{"compound": "Cu1 Ga1 Sc1 Zr1", "space_group": "#216", "method": "ML-r2SCAN", "root-mean-square Fermi velocity [×10⁵ m/s]": 2.90}
{"compound": "S1 Se2 Sn1 Sr1 Zn1", "space_group": "#1", "method": "ML-r2SCAN+rVV10", "Pugh ratio (K/G)": 1.84}
{"compound": "C1 Mg2 O4", "space_group": "#62", "system": "carbon interstitial, Δμ at the growth limit of lowest defect ΔHf", "method": "ML-r2SCAN with HSE06 band edges", "remark": "further charges may be stable", "charge-state +2 formation energy (EF at the VB maximum) [eV]": -0.09}
{"compound": "RbP2IO8", "space_group": "C2/m", "method": "ML-HSE06", "bandgap calculated with spin–orbit coupling (SOC) [eV]": 3.55}
{"compound": "ordered Hf₀.₇₅Zr₀.₂₅O₂", "space_group": "#2", "system": "phosphorus interstitial", "method": "ML-r2SCAN, against HSE06's band edges", "deepest defect energy level (above the VBM or below the CBM, whichever is closer) [eV]": 2.66}
{"compound": "Ag1 Cu6 Hf3 Nb1 O13 Pd1", "space_group": "#29", "method": "ML-r2SCAN", "elastic stiffness constant C13 [GPa]": 104}
{"compound": "B1 S6 Y3", "space_group": "#36", "method": "ML-r2SCAN", "band gap Eg neglecting spin-orbit coupling (r2SCAN) [eV]": 2.29}
{"compound": "PdGa4", "space_group": "P21/c", "method": "ML-r2SCAN+rVV10", "ε″ (interband, 5 eV)": 6.02}
{"compound": "Ca1 O6 V1 Y2", "space_group": "#1", "method": "ML-r2SCAN+U", "valence band DOS mass [m0]": 11.8}
{"compound": "Br1 Cl4 Y1", "space_group": "#15", "method": "ML-r2SCAN+rVV10 shifted to the HSE06 gap", "direct optical absorption coefficient α at λ = 589 nm [per μm]": 0.0}
{"compound": "amorphous Zr91Nb9", "method": "ML-r2SCAN", "remark": "a learned potential made the glass", "average atomic coordination": 12.4}
{"compound": "Lu2 Nb2 O7", "space_group": "#227", "method": "ML-r2SCAN", "reflectance at the dip [%]": 10.5}
{"compound": "Sr2Al2C", "space_group": "C2/m", "method": "ML-r2SCAN", "remark": "probably metallic, and in good metals electrons carry most of the heat", "minimum lattice thermal conductivity κ_min [W/mK]": 0.670}
{"compound": "Ge2 Pd1 Rh2", "space_group": "#166", "method": "ML-r2SCAN", "ρλ figure of merit along the worst transport axis [×10⁻¹⁶ Ω m²]": 18.4}
{"compound": "Sr4PbTe5", "space_group": "I4/m", "method": "ML-r2SCAN+rVV10 shifted to the HSE06 gap", "direct optical absorption coefficient α at λ = 589 nm [per μm]": 0.0}
{"compound": "K1 Li1 Rb1 Sb1", "space_group": "#164", "method": "ML-r2SCAN + spin-orbit coupling", "valence-band spin splitting [meV]": 0.00}
{"compound": "Ag1 B1 S2", "space_group": "#4", "system": "at T = 300 K", "method": "ML-r2SCAN", "median heat-carrier lifetime [ps]": 4.2}
{"compound": "ordered BaSr₀.₅Ca₀.₅CdP₂", "space_group": "#1", "method": "ML-r2SCAN+rVV10", "hole eff. mass (c direction) [m0]": 0.83}
{"compound": "Ce3 Co3 O10 W1", "space_group": "#42", "method": "ML-r2SCAN+U shifted to the HSE06 gap", "direct-transition absorption onset at α = 10 × 10⁴ cm⁻¹ [eV]": 3.40}
{"compound": "LaScPd4", "space_group": "Cmcm", "method": "ML-r2SCAN", "ε″ (interband, 0.75 eV)": 37.3}
{"compound": "Fe1 Ge2 O25 P2 Rb1 V6", "space_group": "#14", "method": "ML-r2SCAN+U", "gap to the next-higher conduction band in the same spin channel [eV]": 0.00}
{"compound": "As5 Hf2 Rb1 Zr2", "space_group": "#166", "method": "ML-r2SCAN+rVV10", "E_coh [eV atom⁻¹]": 5.27}
{"compound": "F1 H15 N2 O4 P16", "space_group": "#2", "method": "ML-r2SCAN+rVV10", "spacing of the two lowest CBs [eV]": 0.03}
{"compound": "ordered Sr₀.₅Ca₀.₅CoF₄", "space_group": "#2", "method": "ML-r2SCAN+U", "frequency of the uppermost LO branch as q → 0 [cm^-1]": 510}